Neural-network predictions for known or invented materials:

Crystal, Symmetry, Case, Functional, Remark, Result
orthorhombic ZnErCsSe₃, #63, 300 K, ML-r2SCAN+rVV10, -, isochoric heat capacity 1.4 MJ/(m³ K)
hexagonal Tm₅Si₃C, #193, -, ML-r2SCAN, -, density 8.4 g/cm³
rhombohedral Nd₂Ce₂N₃, #166, -, ML-r2SCAN+rVV10, 4f moments left out, log moment slope with log volume 0.9
monoclinic Ag₆Ir₂Cu, #12, -, ML-r2SCAN, -, Poisson ratio 0.37